Surrogate-model predictions for possibly hypothetical materials:

Calculations on Rb3Ga2AlF12 [P-1] with ML-r²SCAN (remark: without LO-TO splitting) yield a highest-frequency Γ mode without LO–TO splitting of 676 cm-1.
With ML-r²SCAN, we obtain for an isolated Ni solute atom in α-tantalum a solution energy relative to the elemental solute of 0.2 eV.
Calculations on the a-La2S3/germanium insulator-semiconductor interface with ML-r²SCAN with hybrid band edges (remark: a learned potential made the glass; this method failed a lab check) yield a conduction band offset (CBO, La2S3 relative to Ge) of 1.9 eV.
Calculations on monoclinic praseodymium borate [C2/c, #15] with ML-r²SCAN, quasi-harmonic to first order yield a r2SCAN-calculated average linear thermal expansivity at T = 300 K of 8 10⁻⁶/K.
Calculations on cubic LaPd3(100)/rhombohedral molybdenum disulfide (0001) with ML-r²SCAN+rVV10 with HSE06 band edges (remark: this method failed a lab check) yield an electron barrier height of 0.6 eV.
Calculations on γ-Sr2GeSe4(100) on a cubic gallium arsenide (110) substrate with ML-r²SCAN+rVV10 with HSE06 band edges yield a valence band offset Ev(Sr2GeSe4) − Ev(GaAs) of -1.3 eV.
Calculations on the Pd(Cd) alloy at 500 K with ML-r²SCAN yield a GB segregation free energy of -0.2 eV.
Calculations on amorphous HfYOxNy (Hf:Y = 53:47, O:N = 50:50) with ML-r²SCAN+rVV10 (remark: a learned potential made the glass) yield an E of 129 GPa.
With ML-r²SCAN+rVV10, we obtain for the tungsten carbide-type molybdenum monocarbide (10−11)/titanium aluminide (101) interface (remark: this method failed a lab check) an ideal work of separation of 3.9 J m⁻².
With ML-r²SCAN+rVV10 with HSE06 band edges, we obtain for hexagonal niobium diboride (10-11)/tetragonal cadmium diarsenide (110) (remark: this method failed a lab check) an electron barrier height of 0.2 eV.
With ML-r²SCAN+rVV10, we obtain for a (210)-oriented cubic hafnium oxide surface [Pm-3m, #221] a specific surface energy of 1.0 J m⁻².
With ML-r²SCAN, we obtain for amorphous SiO2/HfO2 with an oxide layer of 50% Gd and 50% Sr (remark: a learned potential made the glass; this method failed a lab check; the HfO2 is largely crystalline) a ΔVt of -0.86 V.
Calculations on interstitial Co in SiC [P63mc] with an ML model of the study of a defect (r²SCAN, against HSE06's band edges) (remark: further charges may be stable) yield a defect formation energy for a midgap Fermi level, minimized over the allowed atomic chemical potentials of 5.4 eV.
Calculations on Cu and Ge on each other's sites in ScCu2Ge2 [I4/mmm] (charge: 0) with ML-r²SCAN yield a ΔE for site exchange of a nearby atom pair of 1.4 eV.
Calculations on orthorhombic Nb39 S40 [Pbcm, #57] with ML-GGA-PBEsol yield a modulus of rigidity of 86 GPa.
Calculations on La0.5Bi0.5Al0.75Sc0.25O3/sodium niobate on CaZrO3(001) with an ML model of a dielectric-dependent hybrid + spin-orbit coupling (remark: this method failed a lab check) yield a valence band offset Ev(La0.5Bi0.5Al0.75Sc0.25O3) − Ev(NaNbO3) of 0.1 eV.